Output of a DFT surrogate for real and hypothetical materials (not first-principles results).

[ML-DD-RSH-CAM] Li₂VO₂(PO₄) (space group No. 2), N on the O site (remark: further charges may be stable): transition level above valence band (0/-1) = 3.71 eV
[ML-r2SCAN+rVV10 with HSE06 band edges] GeSeS (space group P21/c), Cr on Ge's site (remark: further charges may be stable): transition level above valence band (0/-1) = 1.46 eV